Surrogate-model predictions

| Formula | Method | Remark | Ideal work of separation (W$_{sep}$) [J/m²] |
|---|---|---|---|
| rhombohedral RbLuO$_2$ (10$\bar{1}$4)/cubic CeO$_2$ (111) stack | surrogate r²SCAN+rVV10 | - | 0.97 |
| R-3m GaGeTe(0001) on P4/nmm SrHCl(001) | surrogate r²SCAN+rVV10 | - | 0.16 |
| P-3m1 La2O2Se(0001) on R-3m MgCN2(01-12) | surrogate r²SCAN+rVV10 | - | 0.65 |
| Pm-3m HoMg(100) on Fm-3m YH2(111) | surrogate r²SCAN+rVV10 | - | 1.52 |
| cubic ThRh$_3$ (110)/orthorhombic ZrO$_2$ (110) stack | surrogate r²SCAN+rVV10 | this method failed a lab check: work of separation | 1.97 |
| hexagonal AlB$_2$ (0001)/tetragonal Hf$_2$Ge (211) stack | surrogate r²SCAN+rVV10 | - | 3.94 |
| rhombohedral InF$_3$ (0001)/rhombohedral ZnGeO$_3$ (0001) stack | surrogate r²SCAN+rVV10 | - | 0.79 |
| tetragonal V$_3$B$_2$ (201)/cubic GaAs (110) stack | surrogate r²SCAN+rVV10 | this method failed a lab check: work of separation | 2.33 |
| I-43d Bi4Si3O12(100) on Fm-3m Rb2TeCl6(100) | surrogate r²SCAN+rVV10 | - | 0.36 |
| hexagonal MoP (10$\bar{1}$0)/tetragonal Hf$_2$Si (001) stack | surrogate r²SCAN+rVV10 | - | 4.34 |
| C2/m TaTe2(20-1) on Pnma Ir2Si(001) | surrogate r²SCAN+rVV10 | - | 1.19 |
| tetragonal Ba$_2$HfS$_4$ (001)/cubic Cu$_3$NbS$_4$ (100) stack | surrogate r²SCAN+rVV10 | - | 0.77 |
| cubic NbN (100)/cubic Pd (100) stack | surrogate r²SCAN+rVV10 | - | 3.11 |
| cubic ScPt$_3$ (111)/cubic ScSb (100) stack | surrogate r²SCAN+rVV10 | - | 2.44 |
| tetragonal Ta$_2$B (101)/trigonal Ag$_2$F (10$\bar{1}$0) stack | surrogate r²SCAN+rVV10 | - | 3.35 |
| cubic Fe$_3$Si (110)/rhombohedral Ba$_3$As$_2$O$_8$ (0001) stack | surrogate r²SCAN+rVV10 | this method failed a lab check: work of separation | 0.31 |